## GaOs6Sc5 (No. 71)
ML-r2SCAN results
reflectivity (633 nm): 47.8 %

## Mo4W5 (No. 12)
ML-r2SCAN results
reflectivity (633 nm): 56.9 %

## SnGa2Au2Sr (No. 164)
ML-r2SCAN results
reflectivity (633 nm): 72.7 %

## Ca4Y2Hf4BN9 (P3m1)
ML-r2SCAN results
reflectivity (633 nm): 31.4 %

## PbSr (No. 141)
ML-r2SCAN results
reflectivity (633 nm): 50.4 %

## Ti5MoMn4 (C2)
ML-r2SCAN results
reflectivity (633 nm): 52.2 %

## PtRu2AlLa6 (No. 123)
ML-r2SCAN results
reflectivity (633 nm): 57.5 %

## BaIrZr (No. 189)
ML-r2SCAN results
reflectivity (633 nm): 45.5 %

## Sr3P2Zn9 (Immm)
ML-r2SCAN results
reflectivity (633 nm): 53.3 %

## NaLu7ZrSi9 (Cmcm)
ML-r2SCAN results
reflectivity (633 nm): 46.2 %

## In2CuGe (No. 122)
ML-r2SCAN results
reflectivity (633 nm): 69.1 %

## Bi2AsP (No. 6)
ML-r2SCAN+rVV10 results
reflectivity (633 nm): 61.8 %